Wherever a method is named below, the value is a machine-learned estimate of what it would give, not a calculation or measurement. Some random noise has been added.

The table lists the ML-estimated HSE06 neutral-state binding energy for a complex of one Sb atom in place of a host Mo atom and a vacancy left by a missing Mo atom at nearest-neighbour separation in bulk 2H-MoS2 as about 0.98 eV.
Based on ML-estimated r2SCAN, the bulk-to-interface segregation energy for amorphous Zn0.7Zr0.3O1.3 on Si(001) with a single Pt interstitial at the interface (remark: an idealized interface; a learned potential made the glass) is estimated at about -0.6 eV.
With exchange and correlation described by ML-estimated HSE06, the association energy (energy released on pairing, with all species neutral) for an extra Zr atom between lattice sites and one Ca atom in place of a host Si atom in adjacent positions in the Si2N2O lattice is 8.2 eV.
With exchange and correlation described by ML-estimated HSE06, the binding energy (drop in energy from two distant neutral defects to one neutral pair) for a complex of Si occupying one W site and N occupying one S site at nearest-neighbour separation in monolayer WS2 is 1.0 eV.
The ML-estimated r2SCAN data give the segregation energy (dopant energy at the best interface site minus that inside the semiconductor) for the amorphous Ga2O3/Ge(001) heterointerface hosting S at an interstitial site (remark: an idealized interface; a learned potential made the glass) as -1.90 eV.
For Zn(0001) in contact with CrB-type NbB(111) across an interface containing 0.36 ML of B (remark: this method has passed no lab check, and failed one on pairs that react), we find the ML-estimated r2SCAN+rVV10 work of separation (relaxed, with the impurity staying on whichever surface gives the lower energy) to be about 2.0 J/m².
Modelling the first-neighbour pair formed by Bi at a site normally held by N and the Ca_Al substitutional defect in AlN (P63mc) with ML-estimated HSE06, one finds that the pairing energy (isolated neutral defects minus neutral pair, positive if bound) is 0.9 eV.
In the case of the defect in silicon made by adding interstitial Ni to a monovacancy with one In substituted in its first shell, the interstitial trapping energy (energy before capture minus energy after, neutral charge states throughout) from ML-estimated HSE06 is 2.9 eV.
According to ML-estimated r2SCAN, the segregation energy per dopant atom for substitutional In on the Si site sitting between the TaGe2 film and the Si(001) surface (remark: an idealized interface) equals -1.4 eV.
Estimated segregation energy per atom (most stable interface position minus a position inside the semiconductor) for the H interstitial at the Cr3Si/Si(110) interface (remark: an idealized interface) (ML-estimated r2SCAN): -0.9 eV.
If ML-estimated HSE06 is used for the first-neighbour pair formed by one Bi atom in place of a host Ge atom and one C atom in an interstitial position in SiGe, ordered as zinc blende (the real alloy is random), the resulting association energy (energy released on pairing, with all species neutral) is 0.8 eV.
Within the ML-estimated HSE06 approximation, the neutral-pair binding energy for an interstitial Ru atom and a single Au atom replacing Ge side by side in SiGe, ordered as zinc blende (the real alloy is random) takes the value about 1.1 eV.
If ML-estimated r2SCAN is used for an extra Zr atom between lattice sites at the interface that SiGe(001) forms with Pd2Ge (remark: an idealized interface), the resulting interface segregation energy (lowest-energy interface site minus semiconductor bulk site) is about -2.4 eV.
The ML-estimated r2SCAN relaxed adhesion energy (work per area to split the interface, minimized over which surface keeps the impurity) for CoAl(110) on Al-ended AlB2(0001) (aluminium diboride structure) with H at a dose of 4.7e14 cm^-2 where the two meet (remark: not checked against measurements) is about 2.6 J/m².
